junction between tin and InₓGa₁₋ₓAs (x = 0.125), (001) orientation, at the in-plane lattice constant of In₀.₂₅Ga₀.₇₅As by ML-HSE06+SOC (remark: this method failed a lab check) => valence band lineup (Sn measured from In₀.₁₂₅Ga₀.₈₇₅As) 0.58 eV
Al0.1875Ga0.8125As/Al0.8125Ga0.1875As0.8125P0.1875 on GaAs(001) by ML-HSE06+SOC (remark: this method failed a lab check) => valence band lineup (Al₀.₁₈₇₅Ga₀.₈₁₂₅As measured from Al₀.₈₁₂₅Ga₀.₁₈₇₅As₀.₈₁₂₅P₀.₁₈₇₅) 0.44 eV
junction between ZnSe₁₋ₓTeₓ (x = 0.75) and GaAs₁₋ₓSbₓ (x = 0.125), (001) orientation, at the in-plane lattice constant of GaSb by ML-HSE06+SOC (remark: this method failed a lab check) => valence band lineup (ZnSe₀.₂₅Te₀.₇₅ measured from GaAs₀.₈₇₅Sb₀.₁₂₅) -0.55 eV
Hg0.6875Cd0.3125Te/Hg0.6875Zn0.0625Cd0.25Te on CdSe0.6875Te0.3125(001) by ML-HSE06+SOC (remark: this method failed a lab check) => valence band lineup (Hg₀.₆₈₇₅Cd₀.₃₁₂₅Te measured from Hg₀.₆₈₇₅Zn₀.₀₆₂₅Cd₀.₂₅Te) 0.00 eV
junction between In₀.₃₇₅Ga₀.₆₂₅As₀.₈₁₂₅Sb₀.₁₈₇₅ and Hg₀.₂₅Zn₀.₂₅Cd₀.₀₆₂₅Mg₀.₄₃₇₅Se, (001) orientation, at the in-plane lattice constant of In₀.₅₆₂₅Ga₀.₄₃₇₅Sb by ML-HSE06+SOC (remark: this method failed a lab check) => valence band lineup (In₀.₃₇₅Ga₀.₆₂₅As₀.₈₁₂₅Sb₀.₁₈₇₅ measured from Hg₀.₂₅Zn₀.₂₅Cd₀.₀₆₂₅Mg₀.₄₃₇₅Se) 1.02 eV
Al0.375In0.625As/Hg0.1875Cd0.8125S on InP(001) by ML-HSE06+SOC (remark: this method failed a lab check) => valence band lineup (Al₀.₃₇₅In₀.₆₂₅As measured from Hg₀.₁₈₇₅Cd₀.₈₁₂₅S) 1.03 eV
MgS0.25Se0.6875Te0.0625/In0.375Ga0.625P on MgS(110) by ML-HSE06+SOC (remark: this method failed a lab check) => valence band lineup (MgS₀.₂₅Se₀.₆₈₇₅Te₀.₀₆₂₅ measured from In₀.₃₇₅Ga₀.₆₂₅P) -1.03 eV
junction between InₓGa₁₋ₓAs (x = 0.625) and InₓGa₁₋ₓAs (x = 0.5625), (001) orientation, at the in-plane lattice constant of CdS by ML-HSE06+SOC (remark: this method failed a lab check) => valence band lineup (In₀.₆₂₅Ga₀.₃₇₅As measured from In₀.₅₆₂₅Ga₀.₄₃₇₅As) 0.02 eV
junction between Si₁₋ₓGeₓ (x = 0.75) and Si₁₋ₓGeₓ (x = 0.03125), (001) orientation, at the in-plane lattice constant of Si₀.₇₅Ge₀.₂₅ by ML-HSE06+SOC (remark: this method failed a lab check) => valence band lineup (Si₀.₂₅Ge₀.₇₅ measured from Si₀.₉₆₈₇₅Ge₀.₀₃₁₂₅) 0.65 eV
junction between AlₓGa₁₋ₓAs (x = 0.125) and Al₀.₈₇₅Ga₀.₁₂₅As₀.₅₆₂₅P₀.₄₃₇₅, (001) orientation, at the in-plane lattice constant of GaAs by ML-HSE06+SOC (remark: this method failed a lab check) => valence band lineup (Al₀.₁₂₅Ga₀.₈₇₅As measured from Al₀.₈₇₅Ga₀.₁₂₅As₀.₅₆₂₅P₀.₄₃₇₅) 0.59 eV
junction between In₀.₅Ga₀.₅As₀.₁₈₇₅P₀.₈₁₂₅ and In₀.₁₂₅Al₀.₈₇₅As₀.₈₁₂₅P₀.₁₈₇₅, (001) orientation, at the in-plane lattice constant of AlAs₀.₅₆₂₅P₀.₄₃₇₅ by ML-HSE06+SOC (remark: this method failed a lab check) => valence band lineup (In₀.₅Ga₀.₅As₀.₁₈₇₅P₀.₈₁₂₅ measured from In₀.₁₂₅Al₀.₈₇₅As₀.₈₁₂₅P₀.₁₈₇₅) 0.19 eV
In0.8125Ga0.1875As0.0625P0.9375/GaAs0.875P0.125 on In0.125Ga0.875As(001) by ML-HSE06+SOC (remark: this method failed a lab check) => valence band lineup (In₀.₈₁₂₅Ga₀.₁₈₇₅As₀.₀₆₂₅P₀.₉₃₇₅ measured from GaAs₀.₈₇₅P₀.₁₂₅) -0.33 eV
junction between AlAs₁₋ₓPₓ (x = 0.1875) and Ge₁₋ₓSnₓ (x = 0.03125), (001) orientation, at the in-plane lattice constant of Si₀.₂₁₈₇₅Ge₀.₇₈₁₂₅ by ML-HSE06+SOC (remark: this method failed a lab check) => valence band lineup (AlAs₀.₈₁₂₅P₀.₁₈₇₅ measured from Ge₀.₉₆₈₇₅Sn₀.₀₃₁₂₅) -1.40 eV
junction between In₀.₄₃₇₅Ga₀.₅₆₂₅P₀.₄₃₇₅Sb₀.₅₆₂₅ and In₀.₈₁₂₅Al₀.₁₈₇₅As₀.₄₃₇₅P₀.₅₆₂₅, (001) orientation, at the in-plane lattice constant of InP by ML-HSE06+SOC (remark: this method failed a lab check) => valence band lineup (In₀.₄₃₇₅Ga₀.₅₆₂₅P₀.₄₃₇₅Sb₀.₅₆₂₅ measured from In₀.₈₁₂₅Al₀.₁₈₇₅As₀.₄₃₇₅P₀.₅₆₂₅) 0.75 eV
junction between germanium and AlₓGa₁₋ₓAs (x = 0.1875), (001) orientation, at the in-plane lattice constant of GaAs by ML-HSE06+SOC (remark: this method failed a lab check) => valence band lineup (Ge measured from Al₀.₁₈₇₅Ga₀.₈₁₂₅As) 0.69 eV
junction between In₀.₄₃₇₅Ga₀.₅₆₂₅As₀.₇₅Sb₀.₂₅ and InₓAl₁₋ₓAs (x = 0.5), (110) orientation, at the in-plane lattice constant of InAs by ML-HSE06+SOC (remark: this method failed a lab check) => valence band lineup (In₀.₄₃₇₅Ga₀.₅₆₂₅As₀.₇₅Sb₀.₂₅ measured from In₀.₅Al₀.₅As) 0.43 eV
junction between GaAs₁₋ₓPₓ (x = 0.125) and In₀.₃₇₅Al₀.₁₂₅Ga₀.₅As₀.₅₆₂₅P₀.₄₃₇₅, (001) orientation, at the in-plane lattice constant of GaAs by ML-HSE06+SOC (remark: this method failed a lab check) => valence band lineup (GaAs₀.₈₇₅P₀.₁₂₅ measured from In₀.₃₇₅Al₀.₁₂₅Ga₀.₅As₀.₅₆₂₅P₀.₄₃₇₅) 0.14 eV
junction between aluminum arsenide and indium phosphide, (001) orientation, at the in-plane lattice constant of GaAs by ML-HSE06+SOC (remark: this method failed a lab check) => valence band lineup (AlAs measured from InP) -0.25 eV
junction between In₀.₃₁₂₅Al₀.₃₁₂₅Ga₀.₃₇₅As₀.₂₅Sb₀.₇₅ and aluminum antimonide, (001) orientation, at the in-plane lattice constant of InSb by ML-HSE06+SOC (remark: this method failed a lab check) => valence band lineup (In₀.₃₁₂₅Al₀.₃₁₂₅Ga₀.₃₇₅As₀.₂₅Sb₀.₇₅ measured from AlSb) 0.25 eV
In0.75Al0.25As0.875Sb0.125/AlAs0.0625Sb0.9375 on InP(001) by ML-HSE06+SOC (remark: this method failed a lab check) => valence band lineup (In₀.₇₅Al₀.₂₅As₀.₈₇₅Sb₀.₁₂₅ measured from AlAs₀.₀₆₂₅Sb₀.₉₃₇₅) -0.28 eV
CdS/In0.9375Al0.0625As0.75P0.25 on GaAs(001) by ML-HSE06+SOC (remark: this method failed a lab check) => valence band lineup (CdS measured from In₀.₉₃₇₅Al₀.₀₆₂₅As₀.₇₅P₀.₂₅) -1.46 eV
junction between MgS₁₋ₓTeₓ (x = 0.25) and InₓAl₁₋ₓP (x = 0.1875), (001) orientation, at the in-plane lattice constant of GaAs by ML-HSE06+SOC (remark: this method failed a lab check) => valence band lineup (MgS₀.₇₅Te₀.₂₅ measured from In₀.₁₈₇₅Al₀.₈₁₂₅P) -0.36 eV
junction between Hg₀.₁₈₇₅Zn₀.₈₁₂₅S₀.₂₅Se₀.₇₅ and In₀.₇₅Al₀.₁₂₅Ga₀.₁₂₅As, (001) orientation, at the in-plane lattice constant of In₀.₁₈₇₅Ga₀.₈₁₂₅P by ML-HSE06+SOC (remark: this method failed a lab check) => valence band lineup (Hg₀.₁₈₇₅Zn₀.₈₁₂₅S₀.₂₅Se₀.₇₅ measured from In₀.₇₅Al₀.₁₂₅Ga₀.₁₂₅As) -0.98 eV
junction between Al₀.₆₂₅Ga₀.₃₇₅As₀.₆₈₇₅P₀.₃₁₂₅ and aluminum phosphide, (001) orientation, at the in-plane lattice constant of GaAs by ML-HSE06+SOC (remark: this method failed a lab check) => valence band lineup (Al₀.₆₂₅Ga₀.₃₇₅As₀.₆₈₇₅P₀.₃₁₂₅ measured from AlP) 0.47 eV